Output of a DFT surrogate for possibly hypothetical materials

Compound  Space group  Method  Electron effective mass m* [m0]
GaScTe2Se  Pnma, no. 62  ML-r2SCAN+rVV10, without spin-orbit coupling, over all directions  0.75
ZnCaLiB3H14  P4/mmm, no. 123  ML-DFT (r2SCAN)  0.68
Pb2SeBr6  I4/m, no. 87  ML-r2SCAN+rVV10  0.78
GaAuI3Br  P1, no. 1  ML-r2SCAN+rVV10  0.71
LaSnS3  P-31m  ML-r2SCAN+rVV10, without spin-orbit coupling, over all directions  0.63
InRuP2O8  R-3, no. 148  ML-DFT (r2SCAN)  10.7
C6H5Li2ClO5S  P21/c  ML-r2SCAN+rVV10  6.3
Ta6ErKBr18  P-31c, no. 163  ML-r2SCAN+rVV10  7.2
Ti2BaTeO8  P1, no. 1  ML-HSE06 with spin-orbit coupling where it matters, over all directions  1.81
In2NiSe4  R-3m, no. 166  ML-r2SCAN+rVV10  0.202
CaP2H2F14  Pnma, no. 62  ML-DFT (r2SCAN)  0.70
Mn3MgLi2O8  P4_332, no. 212  ML-r2SCAN+U  1.65
Ag2ZnSiTe2Se2  C2  ML-DFT (r2SCAN)  0.134
AlRhCaO4  Pnma, no. 62  ML-DFT (r2SCAN)  1.57
Ir2SnSiI2  P3m1  ML-r2SCAN+rVV10  0.48
C12H8I4Cl14Pr2  C2/c  ML-r2SCAN+rVV10  4.6
NiMg7CsFr7F24  Pm-3m, no. 221  ML-r2SCAN+U  21.4
Cr2SnSb2AuO12  P-31c  ML-r2SCAN+U  3.8
Y3Sr2Si3O12F  P6_3/m, no. 176  ML-DFT (r2SCAN)  0.55
MgK2S2  Ibam, no. 72  ML-DFT (r2SCAN)  0.33
MoTi2Ba3O9  C2/m, no. 12  ML-r2SCAN+U  0.77
Co5PtLa3O14  P321, no. 150  ML-DFT (r2SCAN)  5.1
YRb3Sb2Se6  C2/m, no. 12  ML-r2SCAN+rVV10  0.39
YFeSc2O6  Ibca  ML-r2SCAN+U  20.0
C15H20O3  P-1  ML-r2SCAN+rVV10  8.7
LiEuPd2O6  P321, no. 150  ML-DFT (r2SCAN)  14.0
Ca6As2NCl3  C2/m, no. 12  ML-r2SCAN+rVV10  0.56
W2PbO8  C2/c, no. 15  ML-r2SCAN, without spin-orbit coupling, over all directions  1.11
In3Al4SbTe9  P-1, no. 2  ML-r2SCAN+rVV10  0.46
C6H18SrN2O7  C2/c, no. 15  ML-r2SCAN+rVV10  3.6
LiPdRhF6  P-31c  ML-DFT (r2SCAN)  15.5
Sn4Mg3CaO12  Fd-3m, no. 227  ML-r2SCAN+rVV10  0.31